Surrogate-model predictions

1. monoclinic ZrO2 [P21/c], Re on Zr's site next to interstitial Na: ML-predicted DFT-HSE06 (remark: shallow levels aren't counted) (0/-) CTL above the VBM 4.5 eV